Learned estimates of DFT results for possibly hypothetical materials (not simulated directly).

Ca2AlNbO6 (P41212) | ML-r2SCAN+rVV10 | CBM effective mass: 2.20 m_0
Cs6Ca4Cd2C9O27 (I213) | ML-r2SCAN | CBM effective mass: 0.87 m_0
LiBe4P3 (I-4m2) | ML-r2SCAN+rVV10 | CBM effective mass: 0.34 m_0
C18H10N2S2 (Pmn21) | ML-r2SCAN+rVV10 | CBM effective mass: 4.2 m_0
Co2Ta2O7 (C2/m) | ML-r2SCAN | CBM effective mass: 2.72 m_0
Ca3AlRh2F15 (C2/c) | ML-r2SCAN | CBM effective mass: 7.2 m_0
SrTaO2N (strontium tantalum oxynitride) (I-4) | ML-r2SCAN | CBM effective mass: 0.53 m_0
Rb2Be3Te5Au2Se4 (P63/mmc) | ML-r2SCAN+rVV10 | CBM effective mass: 0.40 m_0
K4Ra2Zn3H14 (P31m) | ML-r2SCAN | CBM effective mass: 0.79 m_0
Na2LiLu3Se2O4 (R-3m) | ML-r2SCAN+rVV10 | CBM effective mass: 0.64 m_0
NaCdCl3 (Pnma) | ML-r2SCAN+rVV10 | CBM effective mass: 0.44 m_0
orthorhombic dicalcium germanide | ML-r2SCAN | CBM effective mass: 0.33 m_0
Y17Bi3HF59 (Pm) | ML-r2SCAN | CBM effective mass: 5.9 m_0
Ba3Ca2Sb4Te5P6O40 (P-1) | ML-r2SCAN+U | CBM effective mass: 1.73 m_0
NaBaMoN3 (C2/c) | ML-r2SCAN | CBM effective mass: 0.81 m_0
CsSc(BH4)4 (Cmcm) | ML-r2SCAN | CBM effective mass: 3.4 m_0
C15H10Au2O (P-1) | ML-r2SCAN+rVV10 | CBM effective mass: 2.33 m_0
Na7Al3Ni2Se2O15 (C2/c) | ML-r2SCAN | CBM effective mass: 0.86 m_0
C11H20HgClN2 (C2/c) | ML-r2SCAN+rVV10 | CBM effective mass: 2.8 m_0
NpCl4F (I4/m) | ML-r2SCAN+rVV10 | CBM effective mass: 14.0 m_0
Ca[Y(OH)4]2·2H2O (P2/c) | ML-r2SCAN+rVV10 | CBM effective mass: 0.55 m_0
Li3La2PuO6 (C2/m) | ML-r2SCAN | CBM effective mass: 7.9 m_0
P17H20O3 (P-1) | ML-r2SCAN+rVV10 | CBM effective mass: 4.7 m_0
Ba2SrTeO6 (Fm-3m) | ML-r2SCAN | CBM effective mass: 0.44 m_0
KNdP2S7 (P21/c) | ML-r2SCAN | CBM effective mass: 3.1 m_0
Cs2CeY2Se6 (C2/m) | ML-r2SCAN+rVV10 | CBM effective mass: 34 m_0
YAgTe2Se3O9 (P-4m2) | ML-r2SCAN | CBM effective mass: 1.27 m_0
Ba8SrCa3W4O24 (P-1) | ML-r2SCAN | CBM effective mass: 1.02 m_0
hexagonal Cs2NaGaF6 | ML-r2SCAN | CBM effective mass: 0.50 m_0
PdTcF6 (Cc) | ML-r2SCAN | CBM effective mass: 10.1 m_0
Ra6Be4Ag5Au5O20 (P-1) | ML-r2SCAN | CBM effective mass: 1.43 m_0
Ca2MnNbO6 (P21/m) | ML-r2SCAN+U | CBM effective mass: 1.18 m_0